Neural-network predictions for materials that may not exist (not first-principles results):

Fe2O3 (diiron trioxide) (space group C2/m, monoclinic), substitutional Hf on the Fe site by ML-r²SCAN (remark: further charges may be stable) → acceptor level (0/-) above E_v 2.95 eV
Sc2Mo4O15 (space group R-3m, rhombohedral), substitutional N on the O site by ML-r2SCAN with HSE06 band edges (remark: further charges may be stable) → acceptor level (0/-) above E_v 2.23 eV
Cd2ZnTe2Se (space group Cmc21, orthorhombic), substitutional Ir on the Te site by ML-HSE (remark: further charges may be stable) → acceptor level (0/-) above E_v 0.58 eV
Ca3MnZr2N6 (space group C2/m, monoclinic), substitutional Li on the Ca site by ML-DD-RSH-CAM (remark: further charges may be stable) → acceptor level (0/-) above E_v 0.05 eV
Ca2AgBiS4 (space group Fmm2), Li on Ca's site by ML-r2SCAN with HSE06 band edges (remark: further charges may be stable) → acceptor level (0/-) above E_v 0.01 eV
Cu3PSe4 (space group I-42m), N on Se's site by ML-r2SCAN with HSE06 band edges (remark: further charges may be stable) → acceptor level (0/-) above E_v 0.01 eV
NASICON-type BaTi4(PO4)6, vacant Ti site by ML-HSE (remark: further charges may be stable) → acceptor level (0/-) above E_v 1.83 eV
Ce2SiS5 (space group P21/c, monoclinic), vacant Si site by ML-HSE (remark: further charges may be stable) → acceptor level (0/-) above E_v 1.20 eV
Bi2S3 (bismuth sulphide) (space group P61, hexagonal), substitutional Si on the Bi site by ML-r2SCAN with HSE06 band edges (remark: further charges may be stable) → acceptor level (0/-) above E_v 1.38 eV
GaV3O9 (space group C2/c, monoclinic), substitutional Si on the vanadium site by ML-HSE (remark: further charges may be stable) → acceptor level (0/-) above E_v 1.26 eV
ordered GeSe0.75Te0.25 (space group P-1, triclinic), vacant Se site by ML-r2SCAN+rVV10 with HSE06 band edges (remark: further charges may be stable) → acceptor level (0/-) above E_v 0.58 eV
PbZn31S32 (space group P-43m, cubic), vacant Pb site by ML-r2SCAN with HSE06 band edges (remark: further charges may be stable) → acceptor level (0/-) above E_v 0.67 eV
ZrRhP (space group F-43m, cubic), vacant Zr site by ML-r2SCAN with HSE06 band edges (remark: further charges may be stable) → acceptor level (0/-) above E_v 0.57 eV
MgTiN2 (space group R-3m, rhombohedral), substitutional Ni on the Ti site by ML-r2SCAN with HSE06 band edges (remark: further charges may be stable) → acceptor level (0/-) above E_v 0.53 eV
Li2MnSnS4 (space group Pc, monoclinic), vacant S site by ML-HSE (remark: further charges may be stable) → acceptor level (0/-) above E_v 2.87 eV
CuZn2InS4 (space group I-42m, tetragonal), substitutional Mg on the In site by ML-r2SCAN with HSE06 band edges (remark: further charges may be stable) → acceptor level (0/-) above E_v 0.20 eV